According to ML-r2SCAN meta-GGA, La₃Gd₉Si₅Pb₁₅ (space group No. 63) has a predicted band gap of 0.00 eV. At the ML-HSE06 hybrid DFT level, Nb₂YBaO₃N₃ (space group No. 1) shows a predicted band gap of 2.51 eV. According to ML-HSE06 hybrid DFT, Al_Ge in Mg₃Si₂GeO₉ (space group No. 51) (remark: further charges may be stable) has an E(0/−1) - E_VBM of 1.08 eV. At the ML-r2SCAN meta-GGA level, AlIn₂F₅ (space group No. 123) shows an electron band mass of 0.54 m_0.